Estimated by a model fitted to DFT

[surrogate HSE06] wurtzite AlN (P63mc), Ca on Al's site next to Mo on Al's site: binding energy of the complex ((Ca_Al-Mo_Al)⁺ formed from Ca_Al⁻ + Mo_Al²⁺, positive means attraction) = 1.17 eV
[surrogate HSE06] diamond-cubic germanium, (Feᵢ + Niᵢ) complex: binding energy of the complex ((Feᵢ-Niᵢ)⁰ formed from Feᵢ⁰ + Niᵢ⁰, positive means attraction) = 0.22 eV
[ML-predicted HSE06] bixbyite In2O3 (Ia-3), Lu on In's site next to Si on In's site: binding energy of the complex ((Lu_In-Si_In)⁺ formed from Lu_In⁰ + Si_In⁺, positive means attraction) = 0.16 eV
[estimated HSE06] rutile TiO2 (P42/mnm), Sb on Ti's site next to Te on O's site: binding energy of the complex ((Sb_Ti-Te_O)³⁺ formed from Sb_Ti⁺ + Te_O²⁺, positive means attraction) = -0.1 eV
[surrogate HSE06] rutile tin(IV) oxide, (Li_Sn + Nb_Sn) complex: binding energy of the complex ((Li_Sn-Nb_Sn)⁻ formed from Li_Sn²⁻ + Nb_Sn⁺, positive means attraction) = 1.68 eV
[ML-estimated HSE06] α-quartz silicon(IV) oxide (No. 154), (Ca_Si + Hᵢ) complex: binding energy of the complex (neutral defects, positive means attraction) = 6.07 eV
[ML-HSE06] monoclinic zirconium(IV) oxide, (Al_Zr + Crᵢ) complex: binding energy of the complex (Fermi level at the host's own trapped hole's level, positive means attraction) = 0.78 eV
[ML-predicted HSE06] hexagonal lanthanum sesquioxide (No. 164), (B_La + Laᵢ) complex: binding energy of the complex ((B_La-Laᵢ)²⁻ formed from B_La²⁻ + Laᵢ⁰, positive means attraction) = 2.6 eV
[ML-predicted HSE06] wurtzite gallium mononitride (No. 186), (In_Ga + Vac_N) complex: binding energy of the complex ((In_Ga-Vac_N)⁻ formed from In_Ga⁰ + Vac_N⁻, positive means attraction) = 0.75 eV
[ML-HSE06] alpha-quartz GeO2 (P3121), Sc on Ge's site next to interstitial C: binding energy of the complex ((Sc_Ge-Cᵢ)⁻ formed from Sc_Ge⁻ + Cᵢ⁰, positive means attraction) = 0.9 eV
[ML-predicted HSE06] diamond cubic Si (Fd-3m), Ge on Si's site next to a vacancy of Si: binding energy of the complex (neutral defects, positive means attraction) = 0.43 eV
[ML-HSE06] o-hafnium(IV) oxide (No. 29), (Y_Hf + Vac_Hf) complex: binding energy of the complex (neutral defects, positive means attraction) = 0.88 eV
[estimated HSE06] 4H-carborundum (No. 186), (Fe_Si + O_C) complex: binding energy of the complex ((Fe_Si-O_C)⁻ formed from Fe_Si⁻ + O_C⁰, positive means attraction) = 1.89 eV
[estimated HSE06] beta-trisilicon tetranitride, (S_N + Sc_Si) complex: binding energy of the complex ((S_N-Sc_Si)²⁻ formed from S_N⁻ + Sc_Si⁻, positive means attraction) = -0.17 eV
[ML-HSE06] β-gallium sesquioxide (No. 12), (Hf_Ga + Coᵢ) complex: binding energy of the complex (neutral defects, positive means attraction) = -0.49 eV
[ML-HSE06] cubic scandium sesquioxide (No. 206), (S_O + Zn_Sc) complex: binding energy of the complex ((S_O-Zn_Sc)³⁻ formed from S_O⁰ + Zn_Sc³⁻, positive means attraction) = 1.02 eV